Machine-learning estimates, not calculations

Calculations on substitutional O complexed with substitutional Fe in diamond (carbon) with ML-estimated DFT-HSE06 yield a binding energy (positive if they attract) (between neutral defects) of 4.25 eV.

Calculations on a Co interstitial defect complexed with a substitutional Br impurity at the O site in beta-gallium oxide (C2/m) with ML-estimated DFT-HSE06 yield a binding energy (positive if they attract) (Br_O(+1) + Co_i(+2) → Br_O–Co_i(+3)) of -0.92 eV.

Calculations on a Cr interstitial defect complexed with a Co interstitial defect in c-silicon with surrogate DFT-HSE06 yield a binding energy (positive if they attract) (between neutral defects) of 0.58 eV.

With ML-predicted DFT-HSE06, we obtain for a substitutional S impurity at the C site complexed with a substitutional As impurity at the Si site in 4H-silicon carbide a binding energy (positive if they attract) (As_Si(+1) + S_C(+1) → As_Si–S_C(+2)) of -0.21 eV.

With ML-DFT-HSE06, we obtain for Ga on O's site next to Si on Sn's site in rutile SnO2 (P42/mnm) a binding energy (positive if they attract) (Ga_O(+3) + Si_Sn(0) → Ga_O–Si_Sn(+3)) of 1.78 eV.

With ML-estimated DFT-HSE06, we obtain for a substitutional Sr impurity at the Zr site complexed with a substitutional Mn impurity at the Zr site in m-zirconia a binding energy (positive if they attract) (between neutral defects) of 0.88 eV.

Calculations on Hf on Mg's site next to N on O's site in MgO (Fm-3m) with surrogate DFT-HSE06 yield a binding energy (positive if they attract) (Hf_Mg(+1) + N_O(-1) → Hf_Mg–N_O(0)) of 1.11 eV.

Calculations on Na on Hf's site next to a vacancy of Si in HfSiO4 (I41/amd) with ML-estimated DFT-HSE06 yield a binding energy (positive if they attract) (between neutral defects) of 1.61 eV.

With ML-DFT-HSE06, we obtain for a substitutional Mn impurity at the Al site complexed with a substitutional La impurity at the Al site in cubic aluminum arsenide a binding energy (positive if they attract) (Fermi level at the conduction band's bottom) of 0.09 eV.

With surrogate DFT-HSE06, we obtain for Li on Al's site next to Nb on Al's site in wurtzite AlN (P63mc) a binding energy (positive if they attract) (Li_Al(-2) + Nb_Al(+2) → Li_Al–Nb_Al(0)) of 2.39 eV.

Calculations on a substitutional Zn impurity at the Y site complexed with a substitutional N impurity at the O site in bixbyite yttrium oxide with ML-DFT-HSE06 yield a binding energy (positive if they attract) (between neutral defects) of 1.87 eV.

With ML-DFT-HSE06, we obtain for a substitutional Sr impurity at the Sc site complexed with a substitutional Se impurity at the O site in cubic scandium oxide a binding energy (positive if they attract) (Se_O(+4) + Sr_Sc(-1) → Se_O–Sr_Sc(+3)) of 1.66 eV.

With surrogate DFT-HSE06, we obtain for a substitutional Sr impurity at the Ga site complexed with a substitutional F impurity at the P site in zinc-blende gallium phosphide (F-43m) a binding energy (positive if they attract) (Fermi level at the valence band's top) of 1.91 eV.

Calculations on a Be interstitial defect complexed with a substitutional Hf impurity at the Ga site in hexagonal gallium nitride with estimated DFT-HSE06 yield a binding energy (positive if they attract) (Hf_Ga(+1) + Be_i(+2) + 2 e⁻ → Hf_Ga–Be_i(+1)) of -0.18 eV.

With ML-estimated DFT-HSE06, we obtain for a vacancy of Al next to interstitial Fe in theta-Al2O3 (C2/m) a binding energy (positive if they attract) (v_Al(-2) + Fe_i(+2) → v_Al–Fe_i(0)) of 4.94 eV.

Calculations on Ga on O's site next to interstitial Fe in α-quartz SiO2 (P3221) with ML-estimated DFT-HSE06 yield a binding energy (positive if they attract) (Ga_O(+3) + Fe_i(+1) → Ga_O–Fe_i(+4)) of -1.09 eV.

Calculations on a substitutional N impurity at the Te site complexed with a substitutional As impurity at the Te site in sphalerite zinc telluride with ML-estimated DFT-HSE06 yield a binding energy (positive if they attract) (As_Te(+1) + N_Te(-1) → As_Te–N_Te(0)) of 0.62 eV.

Calculations on a substitutional F impurity at the S site complexed with a substitutional Be impurity at the W site in tungstenite (tungsten disulfide) (P6<sub>3</sub>/mmc) with ML-estimated DFT-HSE06 yield a binding energy (positive if they attract) (Be_W(-2) + F_S(0) → Be_W–F_S(-2)) of 1.9 eV.

Calculations on a substitutional Y impurity at the Ti site complexed with a substitutional P impurity at the Ti site in tetragonal strontium titanate (I4/mcm) with surrogate DFT-HSE06 yield a binding energy (positive if they attract) (P_Ti(+1) + Y_Ti(-1) → P_Ti–Y_Ti(0)) of 0.09 eV.

Calculations on C on O's site next to Mn on Zn's site in wurtzite ZnO (P63mc) with surrogate DFT-HSE06 yield a binding energy (positive if they attract) (C_O(+2) + Mn_Zn(+1) → C_O–Mn_Zn(+3)) of 0.51 eV.

With ML-estimated DFT-HSE06, we obtain for interstitial Ni next to interstitial O in monoclinic HfO2 (P21/c) a binding energy (positive if they attract) (Ni_i(+3) + O_i(0) → Ni_i–O_i(+3)) of 0.29 eV.

Calculations on a substitutional Li impurity at the B site complexed with a substitutional Ga impurity at the N site in h-boron nitride (P6<sub>3</sub>/mmc) with surrogate DFT-HSE06 yield a binding energy (positive if they attract) (Ga_N(0) + Li_B(-2) → Ga_N–Li_B(-2)) of 1.44 eV.

Calculations on interstitial H next to interstitial O in cubic BAs (F-43m) with ML-predicted DFT-HSE06 yield a binding energy (positive if they attract) (H_i(0) + O_i(0) → H_i–O_i(0)) of 0.56 eV.

Calculations on a Na interstitial defect complexed with a substitutional Ba impurity at the Si site in zinc-blende SiGe (ordered alloy structure) with ML-estimated DFT-HSE06 yield a binding energy (positive if they attract) (Fermi level at the conduction band's bottom) of 0.94 eV.

With ML-predicted DFT-HSE06, we obtain for a substitutional Si impurity at the La site complexed with a substitutional Nb impurity at the La site in hexagonal lanthanum oxide (P-3m1) a binding energy (positive if they attract) (Nb_La(+1) + Si_La(+1) → Nb_La–Si_La(+2)) of 0.36 eV.

Calculations on a Li interstitial defect complexed with a substitutional As impurity at the O site in rhombohedral perovskite lanthanum aluminate with estimated DFT-HSE06 yield a binding energy (positive if they attract) (Fermi level at the conduction band's bottom) of 0.43 eV.

Calculations on Lu on Ge's site next to Te on O's site in alpha-quartz GeO2 (P3121) with estimated DFT-HSE06 yield a binding energy (positive if they attract) (Lu_Ge(-1) + Te_O(+1) → Lu_Ge–Te_O(0)) of 1.9 eV.

With ML-estimated DFT-HSE06, we obtain for a substitutional Si impurity at the Mo site complexed with S on the Mo site in molybdenite (molybdenum disulfide) (P6<sub>3</sub>/mmc) a binding energy (positive if they attract) (between neutral defects) of 0.37 eV.

Calculations on a Fe interstitial defect complexed with a substitutional F impurity at the P site in zinc-blende indium phosphide (F-43m) with ML-estimated DFT-HSE06 yield a binding energy (positive if they attract) (F_P(0) + Fe_i(0) → F_P–Fe_i(0)) of 0.85 eV.

With surrogate DFT-HSE06, we obtain for a substitutional P impurity at the O site complexed with a substitutional Li impurity at the Ga site in monoclinic IGZO (InGaZnO<sub>4</sub>) (P2/m) (ordered alloy structure) a binding energy (positive if they attract) (Li_Ga(-2) + P_O(+3) → Li_Ga–P_O(+1)) of 3.56 eV.

With ML-DFT-HSE06, we obtain for a substitutional Br impurity at the O site complexed with a substitutional Be impurity at the Cu site in cubic cuprous oxide (Cu<sub>2</sub>O) (Pn-3m) a binding energy (positive if they attract) (Be_Cu(+1) + Br_O(-1) → Be_Cu–Br_O(0)) of 1.33 eV.

With ML-predicted DFT-HSE06, we obtain for a F interstitial defect complexed with a substitutional Hf impurity at the Sn site in α-tin monoxide (P4/nmm) a binding energy (positive if they attract) (Hf_Sn(0) + F_i(-1) → Hf_Sn–F_i(-1)) of 0.31 eV.